# Surrogate-model predictions for possibly hypothetical materials (not simulated directly)

When Pnma GeS(100) on P63mc ZnO(11-20) is calculated with ML-r²SCAN+rVV10 with HSE06 band edges, the valence-band offset (GeS minus ZnO) is 1.87 eV. We ran ML-r²SCAN+rVV10 with HSE06 band edges on orthorhombic BeSiN$_{2}$(100) deposited on cubic LaAlO$_{3}$(110) and found that its valence-band offset (BeSiN$_{2}$ minus LaAlO$_{3}$) is 1.46 eV.